tetragonal ordered BeS0.6Se0.4 (I-4m2) by ML-r²SCAN -> averaged LO-phonon energy E_LO 79 meV
triclinic Sr7Pb2Ta2N6 (P1) by ML-r²SCAN -> averaged LO-phonon energy E_LO 30 meV
monoclinic Na2BiSbSe4 (C2) by ML-r2SCAN+rVV10 and r2SCAN -> averaged LO-phonon energy E_LO 20 meV
monoclinic BaInF5 (P2_1) by ML-r²SCAN -> averaged LO-phonon energy E_LO 37 meV
low-temperature argyrodite Li6AsS5I by ML-r²SCAN -> averaged LO-phonon energy E_LO 38 meV
tetragonal YAlN2 (P-4m2) by ML-r²SCAN -> averaged LO-phonon energy E_LO 80 meV
orthorhombic sodium disulfide (Immm) by ML-r2SCAN+rVV10 and r2SCAN -> averaged LO-phonon energy E_LO 31 meV
cubic Cs2PtSe12 (P2_13) by ML-r2SCAN+rVV10 and r2SCAN -> averaged LO-phonon energy E_LO 12 meV
monoclinic La3MnIn8PS19 (C2/m) by ML-r2SCAN+rVV10 and r2SCAN -> averaged LO-phonon energy E_LO 30 meV
monoclinic lanthanum scandium borate (C2/c) by ML-r²SCAN -> averaged LO-phonon energy E_LO 62 meV
orthorhombic RbSeTe (Pmn2_1) by ML-r²SCAN -> averaged LO-phonon energy E_LO 12 meV
Zn2Sn2AsP3 (C2) by ML-r2SCAN+rVV10 and r2SCAN -> averaged LO-phonon energy E_LO 39 meV
tetragonal Ba4Sb2S (I-42d) by ML-r²SCAN -> averaged LO-phonon energy E_LO 17 meV
monoclinic MnZn3Sb4F30 (C2) by ML-r2SCAN+rVV10 and r2SCAN -> averaged LO-phonon energy E_LO 45 meV
KSiH15C4N6 (P1) by ML-r²SCAN -> averaged LO-phonon energy E_LO 37 meV
monoclinic BiAsS3 (P2_1/m) by ML-r2SCAN+rVV10 and r2SCAN -> averaged LO-phonon energy E_LO 24 meV